Values estimated by a neural network for possibly hypothetical materials (not calculations):

Calculations on a neutral Sn vacancy in BaSnO3 (space group P21/c) with ML-r²SCAN yield a change of the net moment by a vacancy of 0.014 μB. With ML-r2SCAN+SOC, we obtain for ZnSiTe (space group P21/c, #14) a conduction spin splitting of 0.0 meV. With ML-r²SCAN, we obtain for Zr20Ag2Sb10P3 (space group P4/mmm, #123) a unscreened plasma energy of free electrons of 2.50 eV. With ML-r²SCAN, we obtain for Mg2PdIn (space group Pmmn, #59) a lowest plasma frequency of 5.65 eV.